Estimates, from a fitted model

Columns: ML-estimated formation enthalpy [eV/atom]; ML-estimated volume per atom [Å^3]
LaPaCr3Ge3O19 | -2.25 15.04